Estimates for ideal, clean interfaces

compound  functional  remark  work of interfacial separation [J/m²]
orthorhombic PtGe(001)/orthorhombic Bi2TeO6(010)  ML-predicted r²SCAN+rVV10  this method failed a lab check: work of separation  1.47
orthorhombic Pd2B(010)/cubic Mo(100)  ML-predicted r²SCAN+rVV10  -  4.03
Fm-3m Pd(100) on P2/c ZnWO4(110)  ML-predicted r²SCAN+rVV10  this method failed a lab check: work of separation  1.39
rhombohedral CaSnF6(01-12)/cubic CaF2(110)  ML-predicted r²SCAN+rVV10  -  0.61